| Compound | Space group | System | Theory | Remark | Result |
|---|---|---|---|---|---|
| orthorhombic Ca5La5Ag2Pd2Pt4 | Cmce | - | ML-DFT (r2SCAN) | - | formation energy -0.81 eV per atom |
| monoclinic CaMn8Zn2Co2O13 | C2/c | - | ML-r2SCAN+U | - | hole mass 3.5 m_e |
| face-centered cubic Au(111) deposited on orthorhombic MgB7(011) | - | - | ML-r2SCAN+rVV10 | this method failed a lab check | work of separation 2.58 J/m² |
| Al4GeAs2Se | I-4 | - | ML-DFT (r2SCAN) | - | mean lattice thermal conductivity with one isotope of each element at 300 K by the Boltzmann equation in r2SCAN 35 W/(m K) |
| monoclinic Sc6Li5Ge | P2/m | - | ML-DFT (r2SCAN) | - | plasma frequency 2.01 eV |
| orthorhombic CuTe(001) deposited on monoclinic Al2O3(100) | - | - | ML-r2SCAN+rVV10 | this method failed a lab check | work of separation 0.31 J/m² |
| GaAs–In0.1875Al0.8125As0.5Sb0.5 heterointerface (substrate: GaAs(001)) | - | - | ML-HSE06 with spin–orbit coupling | this method failed a lab check | hole barrier from the first layer into the second -0.37 eV |
| triclinic MgLa2MoO6 | P1 | - | ML-hybrid DFT (HSE06) | - | electronic permittivity 4.65 |
| rhombohedral KBrO3(11-20)/palmierite-type Ba3P2O8(0001) junction | - | - | ML-r2SCAN+rVV10 with HSE06 band edges | - | valence offset (film less substrate) -1.24 eV |
| rhombohedral Mg3Mn3Te2Mo4O22 | R3 | temperature: 300 K | ML-r2SCAN+U | - | isotopically pure lattice thermal conductivity 2.95 W/(m K) |
| BaSnO3/NaTaO3 on K0.5Ag0.5TaO3(001) | - | - | an ML model of a dielectric-dependent hybrid with spin–orbit coupling | this method failed a lab check | hole barrier from the first layer into the second -0.34 eV |
| trigonal Ni2YSn3 | P-3m1 | - | ML-DFT (r2SCAN) | - | resistivity at 300 K 20.5 μΩ cm |
| hexagonal CaAg2Rh3 | P6/mmm | - | ML-DFT (r2SCAN) | - | formation energy -0.09 eV per atom |
| monoclinic Al6In3B12As11P10 | Cc | - | ML-TASK | - | predicted band gap 1.55 eV |
| triclinic SrSc2(SeO3)4 | P-1 | N-on-O substitution (N_O), in the growth regime where the defect forms most readily | ML-r2SCAN with HSE06 band edges | further charges may be stable | formation energy with Fermi level in mid gap 3.45 eV |
| tetragonal ScSbN(110) surface | P4/nmm | - | ML-r2SCAN+rVV10 | - | work function 3.98 eV |
| rhombohedral BaSiF6 | R-3 | Al-on-Si substitution (Al_Si) | ML-r2SCAN with HSE06 band edges | further charges may be stable | transition level above valence band (0/-1) 2.95 eV |
| Ca3ThTi2P2O14 | P-1 | - | ML-hybrid DFT (HSE06) | - | shear modulus 61 GPa |
| monolayer GaTe supported on PdBi2 | - | - | ML-r2SCAN+rVV10 with HSE06 band edges | this method failed a lab check | electron barrier 0.38 eV |
| orthorhombic Cs2Zn3SnP4 | C222 | - | ML-DFT (r2SCAN) | - | predicted band gap 0.39 eV |
| hexagonal Sc2BiSb | P6_3/mmc | - | ML-r2SCAN+rVV10 | - | formation energy -1.01 eV per atom |
| Al3Zn3Ga3TeS13 | P1 | at 300 K | ML-r2SCAN+rVV10 | - | isotopically pure lattice thermal conductivity 4.6 W/(m K) |
| P4/nmm ThOSe(001) on R-3c LaAlO3(01-12) | - | - | ML-r2SCAN+rVV10 with HSE06 band edges | - | valence offset (film less substrate) 0.59 eV |
| trigonal SnS2 | P-3m1 | Sb-on-Sn substitution (Sb_Sn) | ML-DD-RSH-CAM | further charges may be stable | transition level above valence band (+1/0) 1.80 eV |
| WRh3 on Ga2AsP(001) | - | - | ML-r2SCAN with HSE06 band edges | this method failed a lab check | electron barrier 1.08 eV |
| rhombohedral Li5Nb5Rh5Tl2In3 | R3m | - | ML-r2SCAN+rVV10 | - | formation energy -0.37 eV per atom |
| Ti3AlC2 on β-Ga2O3(010) | - | - | ML-r2SCAN with HSE06 band edges | this method failed a lab check | electron barrier 0.07 eV |
| tetragonal Li4Sr3Ti2N6 | P-4 | - | ML-DFT (r2SCAN) | without LO-TO splitting | highest zone-center phonon frequency 779 cm⁻¹ |
| rhombohedral BaSiF6(10-10)/rhombohedral Al2O3(01-12) junction | - | - | ML-r2SCAN+rVV10 with HSE06 band edges | - | valence offset (film less substrate) -2.85 eV |
| triclinic Na4WO5 | P-1 | - | ML-DFT (r2SCAN) | without LO-TO splitting | highest zone-center phonon frequency 802 cm⁻¹ |
| tetragonal Sr3ScCuO3 | I-4 | - | ML-DFT (r2SCAN) | - | formation energy -2.31 eV per atom |
| largely disordered PbZn on an amorphous HfO2 substrate, with 4.5 O/nm² at the interface | - | - | ML-DFT (r2SCAN) | a learned potential made the glass | unrelaxed work of separation 2.54 J/m² |